Estimated by a model fitted to DFT

alpha-SnO, complex formed by a Ta dopant on a Sn site and Cu at an interstitial site (Ta_Sn–Cuᵢ) by ML-DFT-HSE06 => association energy (neutral pair from neutral constituents, > 0 is attractive) -0.11 eV
monoclinic HfO2 (P21/c), interstitial Cu next to interstitial H by estimated DFT-HSE06 => association energy (Cuᵢ⁺ + Hᵢ⁻ -> (Cuᵢ-Hᵢ)⁰, > 0 is attractive) 0.84 eV
zinc-blende ZnS (F4̄3m), vacancy-assisted diffusion of substitutional Zr on Zn sites, neutral charge state by ML-DFT-r2SCAN => migration barrier 1.6 eV
Cu2O (Pn-3m), P on O's site next to a vacancy of O by estimated DFT-HSE06 (remark: shallow levels aren't counted) => (−/0) charge transition level above the VBM 0.73 eV
corundum (Al₂O₃), complex formed by a Li dopant on an Al site and a Li dopant on an Al site (Li_Al–Li_Al) by surrogate DFT-HSE06 (remark: shallow levels aren't counted) => (0/+) charge transition level above the VBM 0.6 eV
Y2O3 (Ia-3), W migration by the interstitial mechanism, bixbyite, charge 0 by ML-estimated DFT-r2SCAN => migration barrier 2.07 eV
ZnGaInO₄ (P2/m), complex formed by a Ca dopant on a Zn site and a Nb dopant on a Zn site (Ca_Zn–Nb_Zn), alloy with ordered site occupancy by surrogate DFT-HSE06 (remark: shallow levels aren't counted) => (+/2+) charge transition level above the VBM 2.65 eV
rhombohedral AlLaO₃ (R3̄c), complex formed by a Ca dopant on a La site and a Si dopant on a La site (Ca_La–Si_La) by estimated DFT-HSE06 (remark: shallow levels aren't counted) => (2−/0) charge transition level above the VBM 4.74 eV
wurtzite ZnO (P6₃mc), complex formed by a Zr dopant on a Zn site and Cu at an interstitial site (Zr_Zn–Cuᵢ) by ML-predicted DFT-HSE06 (remark: shallow levels aren't counted) => (3+/4+) charge transition level above the VBM 0.18 eV
monoclinic ZrO₂, complex formed by an In dopant on a Zr site and a S dopant on an O site (In_Zr–S_O) by ML-estimated DFT-HSE06 (remark: shallow levels aren't counted) => (+/3+) charge transition level above the VBM 1.7 eV
diamond cubic Si (Fd-3m), Be on Si's site next to interstitial Cr by ML-DFT-HSE06 => association energy (neutral pair from neutral constituents, > 0 is attractive) 2.73 eV
cubic InP (F4̄3m), complex formed by Co at an interstitial site and Mn at an interstitial site (Coᵢ–Mnᵢ) by estimated DFT-HSE06 (remark: shallow levels aren't counted) => (2+/3+) charge transition level below the CBM 1.25 eV
zinc-blende AlAs, complex formed by a N dopant on an As site and a vacant Al site (N_As–Va_Al) by surrogate DFT-HSE06 => association energy (N_As⁰ + Va_Al⁰ -> (N_As-Va_Al)⁰, > 0 is attractive) 0.16 eV
wurtzite GaN, complex formed by a Be dopant on a Ga site and a Cu dopant on a Ga site (Be_Ga–Cu_Ga) by ML-predicted DFT-HSE06 => association energy (Be_Ga⁰ + Cu_Ga⁰ + h⁺ -> (Be_Ga-Cu_Ga)⁺, > 0 is attractive) 0.56 eV
3C-SiC (F-43m), Ge on C's site next to interstitial K by surrogate DFT-HSE06 => association energy (Fermi level at the valence band maximum, > 0 is attractive) -0.03 eV
wurtzite AlN (P63mc), C on Al's site next to Nb on Al's site by ML-predicted DFT-HSE06 (remark: shallow levels aren't counted) => (2+/3+) charge transition level above the VBM 2.57 eV
β-Ga₂O₃ (C2/m), complex formed by a Li dopant on a Ga site and Co at an interstitial site (Li_Ga–Coᵢ) by ML-predicted DFT-HSE06 => association energy (Li_Ga²⁻ + Coᵢ⁺ -> (Li_Ga-Coᵢ)⁻, > 0 is attractive) 1.58 eV
TiN (Fm-3m), Ba migration by the vacancy mechanism, rock-salt, on N's site, paired with a vacancy of N by ML-predicted DFT-r2SCAN => migration barrier 3.48 eV
ZrSiO₄ (I4₁/amd), complex formed by a Cd dopant on a Zr site and Li at an interstitial site (Cd_Zr–Liᵢ) by ML-predicted DFT-HSE06 => association energy (Fermi level in the middle of the gap, > 0 is attractive) 1.28 eV
tetragonal TiSrO₃ (I4/mcm), complex formed by a C dopant on a Sr site and a Sc dopant on a Ti site (C_Sr–Sc_Ti) by estimated DFT-HSE06 (remark: shallow levels aren't counted) => (−/+) charge transition level above the VBM 2.37 eV
molybdenite (MoS₂) (P6₃/mmc), complex formed by a B dopant on a Mo site and a Fe dopant on a Mo site (B_Mo–Fe_Mo) by estimated DFT-HSE06 (remark: shallow levels aren't counted) => (−/0) charge transition level above the VBM 0.26 eV
zircon-type HfSiO₄, complex formed by a La dopant on a Si site and a Sc dopant on a Hf site (La_Si–Sc_Hf) by estimated DFT-HSE06 => association energy (La_Si⁺ + Sc_Hf⁻ -> (La_Si-Sc_Hf)⁰, > 0 is attractive) 0.87 eV
ZrHfO₄ (Pc), complex formed by a Mg dopant on a Zr site and a Te dopant on an O site (Mg_Zr–Te_O), alloy with ordered site occupancy by surrogate DFT-HSE06 => association energy (Fermi level at the conduction band minimum, > 0 is attractive) 0.13 eV
hexagonal La2O3 (P-3m1), C on O's site next to F on O's site by surrogate DFT-HSE06 (remark: shallow levels aren't counted) => (3−/−) charge transition level above the VBM 5.17 eV